Estimates, from a fitted model

# ML-estimated thermal conductivity [W/mK]; ML-estimated highest phonon frequency [cm-1]; ML-estimated formation energy [eV/atom]; ML-estimated Young's modulus [GPa]; ML-estimated Debye temperature [kelvin]
YBi2Au3, 14.9 150 -0.46 56 137
Rb2SeBr6, 0.56 220 -1.03 20 138
NaMgTe, 1.94 270 -0.88 34 214
Ge4TeAsPSe6, 0.73 380 -0.27 41 200
Ca3Se2, 2.02 240 -1.74 62 293
K2Cd3As4O14, 2.25 940 -1.64 73 332
Ta0.94Sb0.06GaO4, 4.14 880 -2.70 240 499
Mo0.11Ta0.89S2 (R3m), 6.4 420 -1.15 90 262